At the ML-DFT-r2SCAN level, a manganese monosilicide/β-Ga₂O₃ (001) stack shows an interface energy of 2.3 J/m².
According to ML-r2SCAN+U and HSE06, monoclinic Ti₃SiO₆ (P2₁/m, No. 11) has an electronic permittivity of 5.1.
At the ML-DD-RSH-CAM level, N on S's site in AgZn2InS4 (I-42m) (remark: further charges may be stable) shows a transition level above valence band (0/-1) of 1.1 eV.
At the ML-DFT-r2SCAN level, rhombohedral Sr₄Be₂Nb₂O₁₁ (R-3m, No. 166) shows a static dielectric constant of 39.
At the ML-r2SCAN+rVV10 with HSE06 band edges level, a ditellurium pentoxide (001)/zirconium silicate (100) heterostructure shows a valence offset (film less substrate) of 0.4 eV.
At the ML-r2SCAN+rVV10 level, tetragonal Cs₂KGdF₆ (I4/m, No. 87) shows an electron effective mass of 0.5 m_e.
According to ML-r2SCAN+rVV10, molybdenum diselenide monolayer/nickel monoaluminide (110) has a unrelaxed work of separation of 0.7 J/m².
At the ML-DFT-HSE06 level, a (001) slab of triclinic Y₂As₄O₉ (P-1, No. 2) (from the bulk band edges) shows an ionization potential of 6.4 eV.
At the ML-DFT-r2SCAN level, a (010) slab of monoclinic strontium tungsten oxide (P2/c, No. 13) shows a surface energy of 0.4 J/m2.
According to ML-DFT-r2SCAN, tetragonal MnFePd₂ (P4/mmm, No. 123) has a plasma frequency of 4.4 eV.
According to ML-DFT-r2SCAN, a V₃Ge/aluminum nitride (0001) stack has an interface energy of 2.4 J/m².
According to ML-DFT-r2SCAN, orthorhombic Cu₂Al₂SeS₃ (Aem2, No. 39) has an electronic permittivity of 6.1.
According to ML-r2SCAN+rVV10 with HSE06 band edges, monolayer h-BN on Sb(01-12) (remark: this method failed a lab check) has an electron barrier of 3.0 eV.
According to an ML model of a dielectric-dependent hybrid with spin–orbit coupling, La0.5Bi0.5Al0.5Sc0.5O3/LaScO3 on SrTiO3(001) (remark: this method failed a lab check) has an electron barrier from the first layer into the second of 1.8 eV.
At the ML-DFT-r2SCAN level, orthorhombic AgCuAsO₄ (Imma, No. 74) (remark: without LO-TO splitting) shows a highest zone-center phonon of 797 cm-1.
At the ML-DFT-r2SCAN level, Ga and Fe on each other's sites in FeGa (P4/mmm) (charge: 0) shows an energy to exchange two nearby atoms of 1.2 eV.
According to ML-r2SCAN+rVV10, triclinic Li₂YNp₂AgCl₁₅ (P-1, No. 2) (at 300 K) has an isotopically pure lattice thermal conductivity of 0.6 W/(m K).
According to ML-r2SCAN+rVV10, C23H16O (P-1) has an electron effective mass of 6 m_e.
According to ML-DFT-r2SCAN, cubic BaSr₃F₈ (Pm-3m, No. 221) has an electron effective mass of 0.6 m_e.
At the ML-DFT-r2SCAN level, a (111) slab of cubic polonium(IV) oxide (Fm-3m, No. 225) shows an ionization potential of 5.9 eV.
According to ML-DFT-r2SCAN, a dilute Sn solute in Mo (Im-3m) has a heat of solution from its element of 0.6 eV.
At the ML-DFT-r2SCAN level, a (11-1) slab of monoclinic SnSi₂O₆ (C2/c, No. 15) (from the bulk band edges) shows an ionization potential of 8.8 eV.
At the ML-DFT-HSE06 level, the Li interstitial in monoclinic Ag₂P₃ (C2/m, No. 12) (remark: further charges may be stable) shows a transition level above valence band (+1/0) of 1.0 eV.
At the ML-DFT-r2SCAN level, a (10-14) slab of rhombohedral sodium yttrium oxide (R-3m, No. 166) (from the bulk band edges) shows an ionization potential of 4.9 eV.